Surrogate-model predictions

We ran ML-estimated HSE06 on the Y_Zr substitutional defect with the As-on-O substitution as its nearest neighbour in monoclinic ZrO2 (remark: shallow levels aren't counted) and found that its (+2/+1) level measured from the valence band maximum is 2.36 eV.

We ran ML-predicted HSE06 on Ge on the Si sublattice next to one La atom in place of a host Si atom in beta-Si3N4 and found that its Fermi-level-dependent binding energy at the conduction band's bottom is -1.43 eV.

When an I_Te substitution beside a C_Te substitution in zinc-blende CdTe is calculated with ML-HSE06, the energy released by the reaction C_Te(0) + I_Te(+1) → C_Te–I_Te(+1) is 0.27 eV.

We ran ML-estimated HSE06 on Sn on B's site next to interstitial Cl in h-BN (space group P63/mmc) and found that its binding energy (positive if they attract) (Fermi level at the conduction band's bottom) is 0.36 eV.